Estimates from a network trained on simulations (not first-principles results).

crystal  symmetry  method  optical reflectivity R at 450 nm [%]
Zn2RhAu4  I4/mmm, tetragonal  ML-r²SCAN  56.0